These calculated values have been blurred a little, so none is exact

monoclinic HfO2, nearest-neighbour configuration of the Sn_Hf substitutional defect and a single H interstitial
functional: approximate HSE06
binding energy (attraction positive) for Sn_Hf(0) + H_i(+1) → Sn_Hf–H_i(+1): -0.04 eV

wurtzite GaN [P63mc], C_Ga-P_N pair
functional: approximate HSE06
remark: C_Ga–P_N(+1) can rearrange into a lower defect; C_Ga–P_N can rearrange into a lower defect
binding energy when E_F lies at the conduction band's bottom: 1.28 eV